# Approximate values from a learned model (not simulated directly)

| Formula | Space group | Case | Functional | E_vac − EF [eV] |
|---|---|---|---|---|
| cubic MnGa12 intermetallic | Im-3, no. 204 | (100)-oriented surface | ML-r2SCAN | 4.3 |
| hexagonal Nb16Sn5C12 (niobium tin carbide) | P63/mmc, no. 194 | (0001)-oriented surface | ML-r²SCAN+rVV10 | 5.2 |
| orthorhombic HfIrTc intermetallic | Imma, no. 74 | (100)-oriented surface | ML-r2SCAN | 4.3 |
| tetragonal Ta2Co2In intermetallic | P4/mbm, no. 127 | (100)-oriented surface | ML-r2SCAN | 4.1 |